ML estimates for real and hypothetical materials (not first-principles results)

PbBi2CaO6 in R3
functional: ML-r2SCAN+SOC
conduction-band spin-splitting coefficient α: 0.667 eV Å

Na6HgTe3 in P4/nmm
functional: ML-r2SCAN+SOC
conduction-band spin-splitting coefficient α: 0.000 eV Å

RbK2Ba3H9 in R-3m
functional: ML-r2SCAN+SOC
conduction-band spin-splitting coefficient α: 0.000 eV Å

Ag3Mg2SbO6 in C2/m
functional: ML-r2SCAN+SOC
conduction-band spin-splitting coefficient α: 0.000 eV Å

Cu2CdGeSe2Te2 in C2
functional: ML-r2SCAN+SOC
conduction-band spin-splitting coefficient α: 0.877 eV Å

KNaAs2S6 in C2/c
functional: ML-r2SCAN+SOC
conduction-band spin-splitting coefficient α: 0.000 eV Å

K3LuV2O8 in P-3m1
functional: ML-r2SCAN+SOC
conduction-band spin-splitting coefficient α: 0.000 eV Å

HgBeS2 in Pna21
functional: ML-r2SCAN+SOC
conduction-band spin-splitting coefficient α: 0.073 eV Å

BaUSb2S6 in P21/c
functional: ML-r2SCAN+SOC
conduction-band spin-splitting coefficient α: 0.000 eV Å

ordered MgTe0.125S0.875 in F-43m
functional: ML-r2SCAN+SOC
conduction-band spin-splitting coefficient α: 0.064 eV Å

Ba2CaTeO6 in C2/m
functional: ML-r2SCAN+SOC
conduction-band spin-splitting coefficient α: 0.000 eV Å

Na2Pt3Sb2O12 in P-1
functional: ML-r2SCAN+SOC
conduction-band spin-splitting coefficient α: 0.000 eV Å